Approximate values from a learned model for materials that may not exist (not first-principles results):

When Mg3La on InAs(110) is calculated with ML-r2SCAN with HSE06 band edges (remark: this method failed a lab check), the n-type SBH is -0.6 eV.
When melt-quenched amorphous Fe–Co–Si–P (67 at.% Fe, 11 at.% Co, 14 at.% Si and 8 at.% P) is calculated with ML-DFT (r2SCAN) (remark: a learned potential made the glass), the density is 7.1 g/cm³.
When a Si vacancy defect in zinc metasilicate [#69] is calculated with ML-hybrid DFT (HSE06) (remark: further charges may be stable), the acceptor level (0/-) above Ev is 2.4 eV.
We ran ML-DFT (r2SCAN) on a CdNi gate electrode on HfO2, with 7 O/nm² at the interface (remark: a learned potential made the glass; this method failed a lab check) and found that its EWF is 5.0 eV.